Calculated results with some random noise added

According to approximate HSE06, the B_Si–N_O center in sinoite (disilicon dinitride oxide) has a (+2/+1) level relative to the valence band maximum of 0.97 eV.
According to approximate HSE06, the Ge_Al–Zr_Al center in alpha-aluminum(III) oxide has a (0/-1) level relative to the valence band maximum of 6.91 eV.
According to approximate HSE06, C on S's site in 2H-MoS2 (P63/mmc) has a (-1/-2) level relative to the valence band maximum of 1.46 eV.
According to approximate HSE06, the C_N–S_N center in aluminium nitride has a (+1/0) level relative to the valence band maximum of 1.05 eV.
At the approximate HSE06 level, the Y_Hf–Zr_Hf center in baddeleyite-type hafnium(IV) oxide shows a (0/-1) level relative to the valence band maximum of 0.86 eV.
According to approximate HSE06, the Al_Zr–Sc_Zr center in monoclinic zirconium(IV) oxide (remark: the host may rearrange around Al_Zr–Sc_Zr(0)) has a (0/-2) level relative to the valence band maximum of 1.41 eV.
At the approximate HSE06 level, the Al_Ga–N_O center in β-gallium sesquioxide (C2/m) shows a (0/-1) level relative to the valence band maximum of 2.35 eV.